In place of calculations or measurements, all entries below give a machine-learned model's estimate of what the named method would yield. Some random noise has been added.

Result for monolayer MoSe2 containing Sb on the Mo sublattice and substitutional Nb on the Mo site as nearest neighbours (remark: all defects neutral), ML-HSE06 level, pair binding energy: 0.68 eV.
For reference, the ML-HSE06 neutral complex binding energy for CdTe (F-43m) with one C atom in place of a host Te atom sitting right next to substitutional O on the Te site is about 0.1 eV.
At the ML-HSE06 level, the binding energy (drop in energy from two distant neutral defects to one neutral pair) for a single Au adatom and Sc at a site normally held by W on neighbouring sites in monolayer WSe2 is 1.5 eV.
The ML-HSE06 value of the neutral-pair binding energy for C occupying one N site next to an extra Mo atom between lattice sites in orthorhombic Si2N2O is 5.1 eV.
The short answer is that the ML-HSE06 pair stabilization energy (energy saved by combining two neutral defects into a neutral complex) for a single Pt interstitial with Au at an interstitial site as its nearest neighbour in Al2O3 (R-3c) is about 5.1 eV.
We consider bixbyite In2O3 containing the Sc_i defect and a vacancy left by a missing O atom as nearest neighbours (remark: all defects neutral), for which the ML-HSE06 binding energy is -0.3 eV.
Using ML-HSE06, we find that the pair binding energy (energy of the isolated neutral defects minus that of the neutral pair) for the first-neighbour pair formed by an empty N lattice site and Sn at a site normally held by B in bulk hexagonal BN is about 5.19 eV.
Our ML-HSE06 estimate of the pair binding energy for substitutional In on the Si site in the first coordination shell of La at a site normally held by Si in 3C-SiC (remark: all defects neutral) is about 0.07 eV.
